# Neural-network predictions

compound & symmetry & system & functional & remark & result \\
\hline
Sr6Ca3Ir & Cmcm & (001) surface & ML-r2SCAN & - & surface energy 0.39 J/m² \\
amorphous Si55Ta28Al11Y6 oxynitride with 17% N & - & - & an ML model of a learned potential & - & density 4.15 g/cm³ \\
bilayer PdS2 & - & - & ML-r2SCAN+rVV10 & this method failed a lab check & work of separation 0.400 J/m² \\
ScMg2 & Fd-3m & - & ML-r2SCAN & - & shear modulus 28.7 GPa \\